Surrogate-model predictions

[ML-r2SCAN+rVV10] L10 platinum manganese (001) on top of cubic gallium arsenide (100) (remark: this method failed a lab check: work of separation): work of separation per unit area = 2.55 J/m²
[ML-r2SCAN+rVV10] cubic cadmium telluride (110) on top of monoclinic Gd3BiO3 (100): work of separation per unit area = 0.49 J/m²
[ML-r2SCAN+rVV10] B20 PdGa (110) on top of cubic ZrIr3 (111): work of separation per unit area = 3.51 J/m²
[ML-r2SCAN+rVV10] tetragonal HgCdTe2 (112) [zincblende (110)] on top of cubic HfPdSn (100): work of separation per unit area = 1.42 J/m²